{"compound": "monoclinic Mo4Rh3 intermetallic", "space_group": "C2/m", "system": "(11-1) slab", "method": "ML-r2SCAN", "surface energy [J/m²]": 2.79}
{"compound": "orthorhombic As1 Ca4 In1 K6 O14", "space_group": "Cmmm", "system": "In_As–As_In double antisite, charge: 0", "method": "ML-r2SCAN", "energy to exchange two nearby atoms [eV]": 0.87}
{"compound": "tetragonal titanium tin oxide (TiSnO4)", "space_group": "I4_1md", "system": "F substitutional on O (F_O)", "method": "ML-r²SCAN with HSE06 band edges", "remark": "further charges may be stable", "transition level above valence band (+1/0) [eV]": 3.16}
{"compound": "rutile-type SiO2(110)/CuZn(110) interface", "method": "ML-r²SCAN+rVV10 with HSE06 band edges", "electron barrier [eV]": 3.31}
{"compound": "VMnIr2", "space_group": "P4/mmm", "system": "(112) surface", "method": "ML-r2SCAN", "work function [eV]": 4.60}
{"compound": "Mg2SiO4(101) (Pnma)/Mg4Ta2O9(0001) (P-3c1) junction", "method": "ML-r²SCAN+rVV10", "remark": "this method failed a lab check", "work of separation [J/m²]": 2.56}
{"compound": "monolayer SnS2 on In(001)", "method": "ML-r²SCAN+rVV10 with HSE06 band edges", "remark": "this method failed a lab check", "electron barrier [eV]": 0.20}
{"compound": "amorphous Te72Ti28 oxide", "method": "ML-r²SCAN+rVV10", "remark": "a learned potential made the glass", "density [g/cm³]": 5.14}
{"compound": "triclinic C15H12AuNO2", "space_group": "P-1", "method": "ML-r²SCAN+rVV10", "predicted band gap [eV]": 2.60}
{"compound": "polar orthorhombic hafnia-type HfO2(210)/Cd(0001) interface", "method": "ML-r²SCAN+rVV10 with HSE06 band edges", "electron barrier [eV]": 2.34}
{"compound": "Cu(001) on VN(001) (rock salt structure)", "method": "ML-r²SCAN+rVV10", "remark": "this method failed a lab check", "work of separation [J/m²]": 1.88}
{"compound": "N-terminated Ta2N(0001)/Ni(001) interface", "method": "ML-r²SCAN+rVV10", "remark": "this method failed a lab check", "work of separation [J/m²]": 3.11}
{"compound": "AgCdBeAlS4", "space_group": "Pc", "system": "Sr on Ag's site", "method": "an ML model of the study of a defect (r²SCAN+rVV10, against HSE06's band edges)", "remark": "further charges may be stable", "defect's formation energy in mid-gap, under the growth that favours it [eV]": 1.69}
{"compound": "CaMg/a-SiO2 stack", "method": "ML-r2SCAN", "remark": "a learned potential made the glass", "unrelaxed work of separation [J/m²]": 2.52}
{"compound": "monoclinic YSc11In intermetallic", "space_group": "C2/m", "method": "ML-r2SCAN", "shear modulus [GPa]": 32.9}
{"compound": "amorphous In18As26Sb18Te38 (at.%)", "method": "ML-r2SCAN", "remark": "a learned potential made the glass", "static dielectric constant": 30.8}
{"compound": "CaRh3GeSi", "space_group": "P-6m2", "method": "ML-r2SCAN", "predicted band gap [eV]": 0.00}
{"compound": "Sr-terminated SrZrO3(101)/Sb(0001) interface", "method": "ML-r²SCAN+rVV10", "remark": "this method failed a lab check", "work of separation [J/m²]": 0.36}
{"compound": "Rb2NaTmF6", "space_group": "I4/m", "method": "ML-r2SCAN", "hole mass [m_e]": 11.8}
{"compound": "monoclinic rubidium potassium chromium fluoride (RbK2CrF8)", "space_group": "P2/m", "method": "ML-r²SCAN+U", "predicted band gap [eV]": 1.08}
{"compound": "amorphous Si66Y19Ti15 oxynitride with 5% N", "method": "ML-HSE06", "remark": "a learned potential made the glass", "predicted gap with tail states [eV]": 4.14}
{"compound": "amorphous TiO2–HfO2–La2O3 (73 mol% TiO2, 21.2 mol% HfO2, 5.8 mol% La2O3)", "method": "ML-r2SCAN", "remark": "a learned potential made the glass", "static dielectric constant": 27.4}
{"compound": "amorphous TiO2–Sc2O3 (83 mol% TiO2, 17 mol% Sc2O3)", "method": "ML-r²SCAN+rVV10", "remark": "a learned potential made the glass", "formation energy [eV/atom]": -3.45}
{"compound": "Ca2N on an AlGaN2(0001) substrate", "method": "ML-r2SCAN", "interface energy [J/m²]": 0.86}